Estimated by a model fitted to DFT

| Compound | Symmetry | Case | Functional | Remark | Result |
|---|---|---|---|---|---|
| wurtzite GaN | P63mc | As on N's site next to Ta on Ga's site | ML-HSE06 | shallow levels aren't counted | ε(0/+1) − E_v 2.82 eV |
| wurtzite aluminum nitride | P63mc | nearest-neighbor Te_N–Li_Al pair | estimated HSE06 | shallow levels aren't counted | ε(+1/+2) − E_v 1.24 eV |